{"formula": "NiSi2(111)/arsenene monolayer contact", "xc": "ML-r²SCAN+rVV10", "unrelaxed work of separation [J/m²]": 0.73}
{"formula": "Ni(100)/WS2 monolayer contact", "xc": "ML-r²SCAN+rVV10", "unrelaxed work of separation [J/m²]": 1.52}
{"formula": "TiN(100)/WSe2 monolayer contact", "xc": "ML-r²SCAN+rVV10", "unrelaxed work of separation [J/m²]": 0.64}
{"formula": "Ru(11-20)/phosphorene monolayer contact", "xc": "ML-r²SCAN+rVV10", "unrelaxed work of separation [J/m²]": 6.09}